Surrogate-model predictions

estimated HSE06 predicts that Ca_Hf–Se_O in monoclinic hafnium oxide has a binding energy E_b (neutral pair from neutral constituents, positive = bound) of 2.94 eV.